# Estimates from a network trained on simulations for known or invented materials

Compound	Symmetry	Theory	Orientation-averaged linear expansion coefficient α(300 K) [ppm/°C]
tetragonal Al3Ca5Sc3Si3	P4/mmm, tetragonal	ML-r2SCAN	13.3